Machine-learning estimates, not calculations

[surrogate r²SCAN+rVV10] TbMg (100) grown on CoSn (10-10): work of separation = 3.15 J/m²
[surrogate r²SCAN+rVV10] ZrRu (100) grown on TaSi2 (10-10): work of separation = 5.23 J/m²
[surrogate r²SCAN+rVV10] ThGe (100) grown on CaGeN2 (001) (remark: this method failed a lab check: work of separation): work of separation = 1.93 J/m²
[surrogate r²SCAN+rVV10] Si (111) grown on Bi2Te3 (0001): work of separation = 1.02 J/m²
[surrogate r²SCAN+rVV10] AuZn (110) grown on Gd2BiO2 (103): work of separation = 1.2 J/m²
[surrogate r²SCAN+rVV10] BaCu4S3 (011) grown on KHoS2 (10-14): work of separation = 0.86 J/m²
[surrogate r²SCAN+rVV10] NbPd3 (001) grown on Ni2B (101): work of separation = 4.55 J/m²
[surrogate r²SCAN+rVV10] F-43m GaAs(111)B on Fm-3m SnTe(111): work of separation = 0.84 J/m²
[surrogate r²SCAN+rVV10] Mo5Si3 (100) grown on ThGe (100): work of separation = 3.07 J/m²
[surrogate r²SCAN+rVV10] W5Si3 (110) grown on Mo5Si3 (101): work of separation = 4.6 J/m²
[surrogate r²SCAN+rVV10] Pnma YFeO3(110) on F-43m GaN(111)A: work of separation = 2.41 J/m²
[surrogate r²SCAN+rVV10] ZnSiAs2 (110) grown on Cu2GeSe3 (010): work of separation = 1.5 J/m²
[surrogate r²SCAN+rVV10] MgAl2C2 (10-11) grown on MgCN2 (01-12): work of separation = 0.98 J/m²
[surrogate r²SCAN+rVV10] Pm-3m MgAu(100) on Immm LiC(011) (remark: this method failed a lab check: work of separation): work of separation = 1.08 J/m²
[surrogate r²SCAN+rVV10] R-3m PdCoO2(01-12) on F-43m AlSb(110) (remark: this method failed a lab check: work of separation): work of separation = 1.87 J/m²
[surrogate r²SCAN+rVV10] TiAl3 (101) grown on CdAs2 (110) (remark: this method failed a lab check: work of separation): work of separation = 1.93 J/m²
[surrogate r²SCAN+rVV10] wolframite-type ZnWO4 (010)–CoAl (110) interface (remark: this method failed a lab check: a work of adhesion's change between two substrates): work of separation = 1.25 J/m²
[surrogate r²SCAN+rVV10] PdTe2 (0001) grown on AuSn (10-11): work of separation = 0.94 J/m²
[surrogate r²SCAN+rVV10] BiOBr (001) grown on SrSnO3 (101): work of separation = 0.44 J/m²
[surrogate r²SCAN+rVV10] β-W (100) grown on NbRu (101): work of separation = 5.41 J/m²
[surrogate r²SCAN+rVV10] Pd (100) grown on Si (111) (remark: this method failed a lab check: work of separation): work of separation = 4.07 J/m²
[surrogate r²SCAN+rVV10] Ta3AlC2 (0001) grown on NbRu (110): work of separation = 5.61 J/m²
[surrogate r²SCAN+rVV10] Fm-3m La(111) on Pm-3m PaIr3(111): work of separation = 3.41 J/m²
[surrogate r²SCAN+rVV10] bcc W (110) grown on Rb2CaH4 (001) (remark: this method failed a lab check: work of separation): work of separation = 0.66 J/m²
[surrogate r²SCAN+rVV10] NdZn (111) grown on Cr3Si (100): work of separation = 3.16 J/m²
[surrogate r²SCAN+rVV10] Ti6O (0001) grown on Al4CO4 (110) (remark: this method failed a lab check: work of separation): work of separation = 2.17 J/m²
[surrogate r²SCAN+rVV10] I4/mmm ZrH2(112) on Fm-3m HoS(100): work of separation = 1.45 J/m²
[surrogate r²SCAN+rVV10] F-43m LiZnN(110) on Pnna GeAsSe(001): work of separation = 0.48 J/m²
[surrogate r²SCAN+rVV10] Ta2B (211) grown on Mg3NF3 (100) (remark: this method failed a lab check: work of separation): work of separation = 1.5 J/m²
[surrogate r²SCAN+rVV10] C2/m TaSb2(10-1) on P63/mmc Ru(0001): work of separation = 2.45 J/m²
[surrogate r²SCAN+rVV10] CuGaSe2 (110) grown on RbLaO2 (10-14): work of separation = 0.43 J/m²
[surrogate r²SCAN+rVV10] Ti-terminated 312 MAX-type Ti3AlC2 (0001)–Ce (111) interface (remark: this method has passed no lab check, and failed one on pairs that react): work of separation = 2.9 J/m²